Compound & Symmetry & Method & Degree of spin polarization of the current [%] \\
\hline
Sr4CuRu3O12 & I4/mmm & ML-r2SCAN+U & -68 \\
CeFe4Co & P-6m2 & ML-DFT (r2SCAN) & 48 \\
V3AsSe3 & P1 & ML-DFT (r2SCAN) & 41 \\
Sr2V3Fe2Ru2Rh & R-3m & ML-DFT (r2SCAN) & 1 \\
BaCaSc4Ni2 & P-31m & ML-DFT (r2SCAN) & -2 \\
CaTa4Fe5 & P4/mmm & ML-DFT (r2SCAN) & 19 \\
ZrV3Se6 & P4/mbm & ML-DFT (r2SCAN) & 71 \\
YIrB2 & Amm2 & ML-DFT (r2SCAN) & 6 \\